Estimated by a model fitted to DFT

Crystal; Theory; Remark; Result
film of TmTl(111) (Pm-3m) on PdSb2(111) (Pa-3); surrogate r2SCAN+rVV10; -; interface separation energy 2.74 J/m2
Hf(0001) on Ti-ended Ti2SnC(0001) (211 MAX structure); surrogate r2SCAN+rVV10; this method has passed no lab check, and failed one on pairs that react; work of interfacial separation per unit area 4.02 J/m2
film of MnSb(10-10) (P6_3/mmc) on KLaO2(10-14) (R-3m); surrogate r2SCAN+rVV10; this method failed a lab check: work of separation; interface separation energy 0.42 J/m2
film of Ru(10-10) (P6_3/mmc) on NbGe2(10-11) (P6_222); surrogate r2SCAN+rVV10; -; interface separation energy 4.09 J/m2
film of PdGa(111) (P2_13) on Ge(111) (Fd-3m); surrogate r2SCAN+rVV10; this method failed a lab check: work of separation; interface separation energy 2.57 J/m2
P63/mmc Ru2B3(10-12) on I4/mcm TiSb2(110); surrogate r2SCAN+rVV10; -; interface separation energy 3.13 J/m2
film of TlBiTe2(0001) (R-3m) on InSe(0001) (R3m); surrogate r2SCAN+rVV10; -; interface separation energy 0.2 J/m2
film of Ti2AlC(0001) (P6_3/mmc) on Au2O3(010) (Fdd2); surrogate r2SCAN+rVV10; this method failed a lab check: work of separation; interface separation energy 8.63 J/m2
film of Be(10-11) (P6_3/mmc) on Cu2ZnSiTe4(110) (I-42m); surrogate r2SCAN+rVV10; this method failed a lab check: work of separation; interface separation energy 1.06 J/m2
film of RuAl(111) (Pm-3m) on GeTe(11-20) (R3m); surrogate r2SCAN+rVV10; this method failed a lab check: work of separation; interface separation energy 3.52 J/m2
film of NbP(101) (I4_1md) on BiPO4(0001) (P3_121); surrogate r2SCAN+rVV10; this method failed a lab check: work of separation; interface separation energy 1.2 J/m2
film of Pd7Se4(100) (P2_12_12) on HfC(100) (Fm-3m); surrogate r2SCAN+rVV10; -; interface separation energy 2.29 J/m2